According to ML-r²SCAN, Pt5Sc2Zr6N13 (space group Cm) has a bulk modulus of 209 GPa.